RhGeF<sub>6</sub> in #2 by ML-r2SCAN => electronic dielectric constant 2.87
Y<sub>5</sub>Nb<sub>2</sub>O<sub>12</sub> in #12 by ML-r²SCAN and HSE06 => electronic dielectric constant 4.40
KGaSe<sub>2</sub> in #140 by ML-r2SCAN => electronic contribution to the dielectric constant from r2SCAN 5.04
C<sub>2</sub>H<sub>5</sub>Li<sub>2</sub>NO<sub>6</sub>S in #33 by ML-r2SCAN => electronic dielectric constant 2.32
Sn<sub>3</sub>WO<sub>6</sub> in #15 by ML-r2SCAN => electronic dielectric constant 5.55
WN2 in P41212 by ML-r2SCAN => electronic dielectric constant 9.0
Al<sub>3</sub>Cu<sub>4</sub>Si<sub>5</sub>Ge<sub>3</sub>Te<sub>6</sub>Se<sub>3</sub> in #2 by ML-HSE06 => electronic dielectric constant 9.6
SrCaZn<sub>2</sub>F<sub>8</sub> in #82 by ML-HSE06 => electronic dielectric constant 2.16
NaBC in #194 by ML-r2SCAN => electronic dielectric constant 9.2
C<sub>15</sub>H<sub>12</sub>O<sub>2</sub> in #4 by ML-r2SCAN => electronic contribution to the dielectric constant from r2SCAN 3.06
AgHgGdS<sub>3</sub> in #9 by ML-r2SCAN => electronic dielectric constant 7.26
Zn<sub>4</sub>HfN<sub>4</sub> in #199 by ML-B3LYP => electronic dielectric constant 6.41